{"formula": "Au2TeS", "sg": "Cm", "case": "(110) surface", "xc": "ML-RPBE", "oxygen adsorption energy calculated with the RPBE functional [eV]": 1.82}
{"formula": "Al2SbAs (100)", "sg": "No. 33", "xc": "ML-RPBE", "hydrogen adsorption energy calculated with the RPBE functional [eV]": 0.64}
{"formula": "CsAuC8 (101)", "sg": "No. 47", "xc": "an ML model of the study of adsorption in HSE06+D4 (starting from r2SCAN+rVV10's structures)", "E_ads of CO (HSE06+D4) [eV]": -0.81}
{"formula": "MoCr47C48 (21-30)", "sg": "No. 189", "xc": "ML-RPBE", "nitrogen adsorption energy calculated with the RPBE functional [eV]": -1.25}
{"formula": "ZnFe2Ir2 (0001)", "sg": "No. 166", "xc": "ML-RPBE", "nitrogen adsorption energy calculated with the RPBE functional [eV]": 0.26}
{"formula": "CoNiGe2 (103)", "sg": "No. 139", "xc": "ML-RPBE", "hydrogen adsorption energy calculated with the RPBE functional [eV]": -0.01}
{"formula": "SrPd3Si5", "sg": "Pmmn", "case": "(001) surface", "xc": "ML-RPBE", "hydrogen adsorption energy calculated with the RPBE functional [eV]": -0.26}
{"formula": "YAl2ZnGa2 (11-21)", "sg": "No. 187", "xc": "ML-RPBE", "nitrogen adsorption energy calculated with the RPBE functional [eV]": -0.87}
{"formula": "Mn3Co2", "sg": "C2/m", "case": "(10-1) surface", "xc": "ML-r2SCAN", "meta-GGA (r2SCAN) adsorption energy for *H [eV]": -0.72}
{"formula": "Ca2CuS2", "sg": "C2/m", "case": "(20-1) surface", "xc": "ML-r2SCAN", "ΔE_H2O* (r2SCAN) [eV]": -0.79}
{"formula": "Rh11Ag20Cu4Au4Zn3 (131)", "sg": "No. 65", "xc": "ML-r2SCAN", "ΔE_OOH* (r2SCAN) [eV]": 3.50}
{"formula": "Zr3In3N5 (0001)", "sg": "No. 194", "xc": "an ML model of the study of adsorption in HSE06 (starting from r2SCAN's structures)", "adsorption energy E_ads of H2O calculated with the HSE06 hybrid functional [eV]": -0.23}
{"formula": "La2NS (100)", "sg": "No. 227", "xc": "an ML model of the study of adsorption in HSE06+D4 (starting from r2SCAN's structures)", "energy of adsorption of chlorine from D4-corrected HSE06 [eV]": -2.92}
{"formula": "Ba8Ga8GeB", "sg": "C2/m", "case": "(021) surface", "xc": "ML-RPBE", "nitrogen adsorption energy calculated with the RPBE functional [eV]": -0.58}
{"formula": "LaCr2Co9 (0001)", "sg": "No. 160", "xc": "ML-r2SCAN", "meta-GGA (r2SCAN) adsorption energy for *O [eV]": -1.47}
{"formula": "In(SeH)Se (010)", "sg": "No. 33", "xc": "an ML model of the study of adsorption in HSE06+D4 (starting from r2SCAN+rVV10's structures)", "energy of adsorption of oxygen from D4-corrected HSE06 [eV]": 2.03}
{"formula": "Ti2CuAl5 (102)", "sg": "No. 123", "xc": "an ML model of the study of adsorption in HSE06 (starting from r2SCAN's structures)", "oxygen adsorption energy calculated with the HSE06 hybrid functional [eV]": -2.10}
{"formula": "Y4NiIr2 (01-15)", "sg": "No. 166", "xc": "ML-RPBE", "nitrogen adsorption energy calculated with the RPBE functional [eV]": -1.09}
{"formula": "CoBe3 (130)", "sg": "No. 71", "xc": "ML-RPBE", "carbon adsorption energy calculated with the RPBE functional [eV]": 1.93}
{"formula": "Cr4O3S3 (010)", "sg": "No. 26", "xc": "an ML model of the study of adsorption in HSE06+D4 (starting from r2SCAN+rVV10's structures)", "energy of adsorption of hydrogen from D4-corrected HSE06 [eV]": -0.61}
{"formula": "LiMgGa4 (0001)", "sg": "No. 164", "xc": "ML-RPBE", "DFT-RPBE CO adsorption energy [eV]": -0.29}
{"formula": "SrPtCuAl5 (130)", "sg": "No. 44", "xc": "ML-r2SCAN", "ΔE_OH* (r2SCAN) [eV]": -1.83}
{"formula": "Pd3In (111)", "sg": "No. 221", "xc": "an ML model of the study of adsorption in HSE06+D4 (starting from r2SCAN's structures)", "energy of adsorption of sulfur from D4-corrected HSE06 [eV]": -1.34}
{"formula": "K3LiMgP14 (1-20)", "sg": "No. 1", "xc": "an ML model of the study of adsorption in HSE06+D4 (starting from r2SCAN's structures)", "energy of adsorption of sulfur from D4-corrected HSE06 [eV]": -0.49}